Machine-learning estimates, not calculations

4H-silicon carbide, Al–Ca complex ($\mathrm{Al_{C}}$–$\mathrm{Ca_{Si}}$); estimated DFT-HSE06; binding energy (positive if they attract) (Al_C(-1) + Ca_Si(-2) → Al_C–Ca_Si(-3)) -1.22 eV
monoclinic hafnium dioxide, Be–Zr complex ($\mathrm{Be_{Hf}}$–$\mathrm{Zr_{Hf}}$); ML-estimated DFT-HSE06; binding energy (positive if they attract) (Be_Hf(-2) + Zr_Hf(0) → Be_Hf–Zr_Hf(-2)) 0.12 eV